Estimates, from a fitted model

Table. ML-estimated heat conductivity [W/mK].
BeOsF6, 2.54
CaCd(SiS$_3$)$_2$, 1.30
Ge3Li8Sb5, 2.42
Tl9InTe6, 0.384
K$_3$NaZr$_3$Te$_8$, 0.61
Mg$_2$Ge$_{0.22}$Si$_{0.78}$, 4.06
La5.82Tm0.18FeSb2, 0.93
Mg$_{0.98}$Be$_{0.02}$Te, 5.5
PrSbSe, 8.5
Ba5GaAgSe3S4, 0.72
monoclinic Ba$_4$MoN$_4$Cl$_2$ [P2$_1$/m, no. 11], 1.52
NdZn$_3$RhO$_6$, 2.40
CsYCdTe3, 0.71
InSmS$_3$, 1.12
cubic Zr$_3$Ni$_3$Pt$_4$ [I$\bar{4}$3d, no. 220], 6.5
In13CuTe2S14, 0.86